Approximate values: calculated results with some random noise added.

The approximate HSE06 number for the complex binding energy (neutral defects, > 0 is attractive) of a W_In-H_i pair in bixbyite indium(III) oxide (Ia-3) is about -0.69 eV.
For In on Si's site next to interstitial O in diamond cubic Si (Fd-3m), approximate HSE06 gives the complex binding energy (neutral defects, > 0 is attractive) as about -0.32 eV.
Entry for a N_Si-Ni_i pair in diamond cubic silicon (Fd-3m) (remark: the host may rearrange around N_Si–Ni_i(0)): approximate HSE06 complex binding energy (neutral defects, > 0 is attractive) = about 0.79 eV.
Estimated complex binding energy (neutral defects, > 0 is attractive) for a Ge_Ga-S_O pair in monoclinic gallium(III) oxide (approximate HSE06): 0.13 eV.
Evaluating the complex binding energy (neutral defects, > 0 is attractive) for F on O's site next to a vacancy of Mg in MgO (Fm-3m) with approximate HSE06 gives 6.93 eV.
Here the complex binding energy (neutral defects, > 0 is attractive) for La on Hf's site next to La on Hf's site in HfSiO4 (I41/amd) is given by approximate HSE06 as about 0.00 eV.
Approximate HSE06 | a Na_Zn-Na_Zn pair in zincite (zinc oxide) (remark: a level of Na_Zn may be missing) | complex binding energy (neutral defects, > 0 is attractive) | about 0.8 eV
For a system consisting of a Be_Si-O_C pair in 4H-silicon carbide, the approximate HSE06 complex binding energy (neutral defects, > 0 is attractive) is about 6.6 eV.
Note on Mg on Zn's site next to N on O's site in InGaZnO4 (P2/m, an ordered alloy): complex binding energy (neutral defects, > 0 is attractive) with approximate HSE06 is about -0.31 eV.
The approximate HSE06 data give the complex binding energy (neutral defects, > 0 is attractive) for a C_N-S_N pair in boron nitride (F-43m) as about 5.49 eV.
In the case of a Mg_Ga-Sc_Ga pair in hexagonal gallium nitride, the complex binding energy (neutral defects, > 0 is attractive) from approximate HSE06 is about 0.27 eV.
Note that the approximate HSE06 complex binding energy (neutral defects, > 0 is attractive) for a Mn_Ga-O_N pair in wurtzite gallium nitride is 2.40 eV.
